Ag2CuMnO4 (#10) by ML-r²SCAN+U => estimated smallest direct gap 0.69 eV
MoP2S2 (#194) by ML-HSE06 => estimated smallest direct gap 1.75 eV